Machine-learning estimates, not calculations

With ML-estimated HSE06, we obtain for the Re_Ga-V_Ga complex in monoclinic Ga2O3 an energy gain upon Re_Ga(+1) + v_Ga(-3) → Re_Ga–v_Ga(-2) of 1.51 eV.

Calculations on an extra Cr atom between lattice sites and a single Al atom replacing Hf side by side in HfO2 (space group Pca21) with estimated HSE06 yield a defect-pair binding energy for Al_Hf(-1) + Cr_i(-2) → Al_Hf–Cr_i(-3) of 0.16 eV.